Estimated by a model fitted to DFT

Pm3̄m Ti₃AlC(110)/C2/c Ta₆S(001) interface by surrogate r2SCAN+rVV10 => W_sep 4.9 J/m^2
F4̄3m Li₂AgSb(100)/Fm3̄m RbCl(100) interface by surrogate r2SCAN+rVV10 => W_sep 0.5 J/m^2
I4/mcm CuAl₂(110)/R3̄m RbSmS₂(0001) interface by surrogate r2SCAN+rVV10 (remark: this method failed a lab check: work of separation) => W_sep 0.3 J/m^2
Fm3̄m NaI(100)/P2₁3 RuSi(110) interface by surrogate r2SCAN+rVV10 => W_sep 0.4 J/m^2
F4̄3m NiMnSb(110)/Pnma LaScO₃(100) interface by surrogate r2SCAN+rVV10 (remark: this method failed a lab check: work of separation) => W_sep 1.9 J/m^2
P4/mmm PdHg(110) on Fd-3m SrPd2(110) by surrogate r2SCAN+rVV10 => W_sep 2.2 J/m^2
Fm3̄m ZrB₁₂(100)/R3̄c Ga₂O₃(011̄2) interface by surrogate r2SCAN+rVV10 (remark: this method failed a lab check: work of separation) => W_sep 2.9 J/m^2
Pnma PtGe(011) on P63/mmc WB2(0001) by surrogate r2SCAN+rVV10 => W_sep 3.6 J/m^2